Estimates from a network trained on simulations for known or invented materials (not calculations):

## Mg30FeAlO32 (P4/mmm), (001) surface, from the bulk band edges
ML-r2SCAN+U results
ionization potential: 2.72 eV

## single-layer BiOCl in contact with Au(110)
ML-r2SCAN+rVV10 with HSE06 band edges results
remark: this method failed a lab check
electron barrier: -0.09 eV

## amorphous Ga16Te76Se8
ML-r2SCAN+rVV10 results
remark: a learned potential made the glass
density: 5.48 g/cm³

## rhombohedral Ag₄As₄Mg₃S₁₂Zn (R3)
ML-r2SCAN meta-GGA results
bulk modulus: 42.2 GPa